Machine-learning estimates, not calculations

HfZrO4 [Pc], Lu in place of one Zr atom next to a missing Zr atom, an ordered alloy | estimated HSE06 | binding energy evaluated at the host's own trapped hole's level 1.1 eV
m-HfO2, single Ta atom replacing Hf as a nearest neighbour of interstitial Li | surrogate HSE06 | charge-neutral pair binding energy 0.82 eV
NiSi2 [Fm-3m], substitutional Cl on the Si sublattice diffusing with a Si vacancy, fluorite-type | surrogate r2SCAN | migration barrier 1.65 eV
wurtzite AlN, single Hf atom replacing Al directly beside substitutional As on the Al site | ML-HSE06 | binding energy (positive if they attract) (As_Al(+2) + Hf_Al(+1) → As_Al–Hf_Al(+3)) -1 eV
GeO2, P(i), q = +3, α-quartz | ML-estimated HSE06 | migration enthalpy 1.33 eV
C-type scandium sesquioxide, Hf on the Sc site adjacent to a vanadium interstitial defect | ML-estimated HSE06 hybrid DFT (remark: shallow levels aren't counted) | ε(+/0) − Ev 4.75 eV
monoclinic ZrO2 [P21/c], Ba occupying one Zr site as a nearest neighbour of a single H interstitial | surrogate HSE06 (remark: shallow levels aren't counted) | position of the +2/+1 level above the VBM 0.52 eV
anatase TiO2 [I41/amd], C substituting for O adjacent to substitutional Li on the Ti site | estimated HSE06 (remark: shallow levels aren't counted) | ε(+3/+1) referenced to the valence band edge 2.94 eV
bixbyite In2O3, +4 state of Ge in interstitial configuration | ML-estimated r2SCAN | migration barrier 1.48 eV
hexagonal La2O3, -2 state of Si_int | ML-estimated r2SCAN | migration barrier 1.14 eV
3C-SiC, bismuth replacing a carbon atom paired with a magnesium atom occupying a carbon site | ML-estimated HSE06 (remark: shallow levels aren't counted) | ε(+1/0) measured down from the conduction band edge 0.92 eV
molybdenite (MoS2) [P63/mmc], Mg on Mo's site next to a vacancy of Mo | surrogate HSE06 | complex binding energy, Mg_Mo(0) + v_Mo(-1) → Mg_Mo–v_Mo(-1) 1.98 eV
α-Al2O3, nickel replacing an aluminum atom next to an yttrium atom occupying an aluminum site | ML-estimated HSE06 | binding energy (positive if they attract) (Ni_Al(-3) + Y_Al(0) → Ni_Al–Y_Al(-3)) 0.59 eV
wurtzite BeO [P63mc], Ga_Be-Ga_Be pair | ML-estimated HSE06 (remark: shallow levels aren't counted) | ε(+2/0) − E_V 6.18 eV
wurtzite GaN, Al_Ga-Sb_Ga complex | estimated HSE06 | complex binding energy with E_F at the valence band's top -0.02 eV
wurtzite ZnO, Se_O substitutional defect with one B atom in place of a host Zn atom as its nearest neighbour | ML-HSE06 | Fermi-level-dependent binding energy at the conduction band's bottom 0.56 eV
ZnTe [F-43m], Se substituting Te and migrating via a Te vacancy [0], zinc-blende | estimated r2SCAN | kinetic barrier to long-range diffusion 1.99 eV
zinc-blende SiGe [F-43m], Ga_Si-Sn_Si complex, an ordered alloy | ML-HSE06 | binding energy (attraction positive) for Ga_Si(-1) + Sn_Si(0) → Ga_Si–Sn_Si(-1) -0.02 eV
bulk 2H-WSe2, C interstitial adjacent to Cr at an interstitial site | estimated HSE06 | neutral binding energy 1.83 eV
monoclinic gallium oxide, vanadium in an interstitial position paired with chromium in an interstitial position | estimated DFT-HSE06 | complex binding energy for neutral pair from neutral constituents (> 0 is attractive) 0.85 eV
Si2N2O [Cmc21], lutetium at a silicon site next to a Ni_i interstitial | ML-predicted HSE06 | binding energy for Lu_Si(0) + Ni_i(+1) → Lu_Si–Ni_i(+1) 1.37 eV
α-quartz SiO2, nearest-neighbour pair of interstitial Fe and Sn substituting for Si | estimated HSE06 | E_B (neutral) 0.99 eV
cubic BN, F at a site normally held by N and Si occupying one B site on neighbouring sites | ML-HSE06 (remark: shallow levels aren't counted) | ε(-1/-3) referenced to the valence band edge 5.76 eV
MgO, +3 state of interstitial Mn atoms, rock-salt | surrogate r2SCAN | rate-limiting migration barrier 0.95 eV